Task: estimate the ML-r2SCAN with hybrid band edges result for an a-BYO$_{3}$ gate dielectric on MoS$_{2}$ monolayer (remark: a learned potential made the glass; this method failed a lab check).
Answer: electron tunneling barrier 3.34 eV

Q: What does ML-r²SCAN give for orthorhombic NbSbO$_{4}$ (space group Pbcn)?
A: The estimated band-gap energy is 2.76 eV.

Q: What does ML-HSE06 give for rhombohedral La$_{2}$CaSrSb$_{2}$Te$_{2}$ (space group R3m)?
A: The estimated band-gap energy is 0.77 eV.

Task: estimate the ML-r²SCAN result for amorphous La$_{0.65}$Si$_{0.28}$Sc$_{0.07}$O$_{1.64}$ (remark: a learned potential made the glass).
Answer: ΔE$_{f}$ -3.47 eV/atom

Q: What does ML-HSE06+SOC give for the junction between Si and Ga$_{0.75}$In$_{0.25}$Sb, (001) orientation, at the in-plane lattice constant of InAs (remark: this method failed a lab check)?
A: The valence band offset (Si relative to In$_{0.25}$Ga$_{0.75}$Sb) is -0.40 eV.

Task: estimate the ML-r2SCAN+rVV10 result for amorphous H$_{22}$Ir$_{78}$ (density 2.246 g/cm³) (remark: a learned potential made the glass).
Answer: energy of formation 0.22 eV/atom

Q: What does ML-HSE06 give for rhombohedral CoZn$_{2}$F$_{6}$ (space group R3)?
A: The estimated band-gap energy is 4.56 eV.

Task: estimate the ML-r²SCAN result for a (201)-oriented monoclinic AlGa$_{3}$N$_{4}$ surface (space group Cm).
Answer: IP 5.90 eV

Task: estimate the ML-r²SCAN result for As2Cu3Zn5 (space group P-4m2).
Answer: estimated band-gap energy 0.00 eV

Task: estimate the ML-r2SCANh result for BaSnSi3O9 (space group P-6c2).
Answer: static relative permittivity 7.3

Task: estimate the ML-r2SCAN+rVV10 with HSE06 band edges result for Se$_{Te}$ in tetragonal CdCuAgSiTe$_{4}$ (space group I$\bar{4}$) (at the defect's most favorable μ limit) (remark: further charges may be stable).
Answer: defect formation energy with E$_{F}$ halfway between the VBM and CBM 0.20 eV

Task: estimate the ML model of a learned potential result for amorphous Si70Mg28Al2 oxide.
Answer: specific mass 2.38 g cm⁻³

Q: What does ML-r²SCAN give for orthorhombic BiNbTa$_{6}$ (space group Pmm2)?
A: The G-modulus is 72 GPa.

Q: What does an ML model of the study of a defect (r2SCAN, against HSE06's band edges, with one trapped carrier's self-interaction removed) give for K$_{Ba}$ in hexagonal IrBa$_{2}$PO$_{6}$ (space group P6$_{3}$mc) (remark: further charges may be stable)?
A: The mid-gap defect formation energy in the most favourable chemical-potential limit is -1.10 eV.

Q: What does ML-r²SCAN give for a dilute Al solute in Sc (space group P63/mmc)?
A: The enthalpy of solution from the pure element is -1.02 eV.

Q: What does ML-r2SCAN+rVV10 with HSE06 band edges give for As$_{Li}$ in hexagonal Sr$_{2}$LiAsSe (space group P6$_{3}$/mmc) (at the defect's most favorable μ limit) (remark: further charges may be stable)?
A: The defect formation energy with E$_{F}$ halfway between the VBM and CBM is 1.80 eV.

Task: estimate the ML-r2SCAN+rVV10 result for the (20-1) surface of Y4AuPSe2 (space group P2/m).
Answer: WF 3.35 eV

Task: estimate the ML-r2SCAN+U result for NaCr5O8 (space group C2/m).
Answer: hole eff. mass 6.7 mₑ

Q: What does ML-r²SCAN give for tetragonal Hf$_{2}$KSb$_{2}$O (space group P4/nmm)?
A: The G-modulus is 23.7 GPa.

Q: What does ML-r2SCAN with HSE06 band edges give for NiSb$_{2}$ on top of 6H-SiC(0001) (remark: this method failed a lab check)?
A: The n-type Schottky barrier is 1.11 eV.

Q: What does ML-HSE06 give for tetragonal USr$_{4}$Sb$_{2}$P$_{2}$ (space group P4/nbm)?
A: The estimated band-gap energy is 0.44 eV.

Q: What does ML-r²SCAN give for MgAu4Zn2Al (space group R-3m)?
A: The bulk resistivity at room temperature is 9.4 uOhm cm.

Q: What does ML-r²SCAN give for hexagonal Al$_{2}$Cs$_{3}$H$_{9}$ (space group P6$_{3}$/mmc)?
A: The electron effective mass m* is 0.63 mₑ.

Q: What does ML-r²SCAN give for a (130)-oriented orthorhombic BeMn$_{4}$C$_{2}$ surface (space group Cmcm)?
A: The WF is 4.46 eV.